Task: estimate the ML-r²SCAN+rVV10 result for Ru (0001) (P6$_3$/mmc) on RbCl (110) (Fm$\bar{3}$m) (remark: this method failed a lab check).
Answer: work of separation 0.52 J/m²

Q: What does ML-r²SCAN+rVV10 give for MgAs$_4$ (100) (P4$_1$2$_1$2) on SiS$_2$ (100) (Ibam) (remark: this method failed a lab check)?
A: The work of separation is 0.13 J/m².

Q: What does ML-r²SCAN+rVV10 give for PtGe$_2$ (110) (Pnnm) on SrRuO$_3$ (010) (Pnma), coincidence cell 2 (remark: this method failed a lab check)?
A: The work of separation is 1.89 J/m².

Q: What does ML-r²SCAN+rVV10 give for TiSi$_2$ (010) (Fddd) on Sr$_3$V$_2$O$_8$ (0001) (R$\bar{3}$m) (remark: this method failed a lab check)?
A: The work of separation is 0.88 J/m².

Q: What does ML-r²SCAN+rVV10 give for PtSn (10$\bar{1}$1) (P6$_3$/mmc) on MoSe$_2$ (0001) (P6$_3$/mmc), coincidence cell 2 (remark: this method failed a lab check)?
A: The work of separation is 0.77 J/m².

Task: estimate the ML-r²SCAN+rVV10 result for Fm-3m Ar(111) on Pnma Ca2Si(001) (remark: this method failed a lab check).
Answer: work of separation 0.12 J/m²

Task: estimate the ML-r²SCAN+rVV10 result for Nb$_2$O$_5$ (100) (C2/c) on InGaZnO$_4$ (11$\bar{2}$0) (R3m) (remark: this method failed a lab check).
Answer: work of separation 1.15 J/m²

Task: estimate the ML-r²SCAN+rVV10 result for Al$_2$O$_3$ (01$\bar{1}$2) (R$\bar{3}$c) on AlSb (110) (F$\bar{4}$3m) (remark: this method failed a lab check).
Answer: work of separation 0.76 J/m²